Predictions of a model fitted to DFT for known or invented materials (not simulated directly).

* crystalline Hf deposited on a-HfSiO4: ML-DFT (r2SCAN) (remark: a learned potential made the glass; this method failed a lab check) effective work function 3.9 eV
* Fm-3m TiN(100) on C2/m Zn2V2O7(111): ML-r2SCAN+rVV10 with HSE06 band edges (remark: this method failed a lab check) barrier height Φ_Bn 0.3 eV